However they are worded, all statements below give machine-learned estimates of the named method's results, not calculations or measurements. Some random noise has been added.

We consider a pair of adjacent defects in Si comprising a substitutional Zn atom and P substituting for Si, for which the ML-predicted HSE06 neutral-pair binding energy (positive when the pair is more stable than its separate neutral parts) is 1.77 eV.
Turning to SiGe with the H-on-Si substitution sitting right next to Y occupying one Si site, the ML-predicted HSE06 binding energy (cost of moving the two defects far apart, all species neutral) amounts to 2.6 eV.
Next is the 1NN complex of the Mg-on-Si substitution with the Ni_i defect in SiGe (F-43m), where ML-predicted HSE06 puts the defect binding energy (pair and separate parts all uncharged, positive means bound) at 1.4 eV.
Within ML-predicted HSE06, the pair binding energy (neutral charge states, negative if unbound) for a pair of adjacent defects in SiGe, ordered as zinc blende (the real alloy is random) comprising one As atom in place of a host Si atom and Re on the Si sublattice comes to 1.5 eV.
In the ML-predicted HSE06 description of the vacancy-centred AsBi2V cluster in germanium (remark: all defects neutral), the overall binding energy is 4.8 eV.
Evaluating the binding energy of the added interstitial for Zn at an interstitial site bound to a dopant-vacancy complex of composition B3V in germanium (remark: all defects neutral) with ML-predicted HSE06 gives about 4.3 eV.
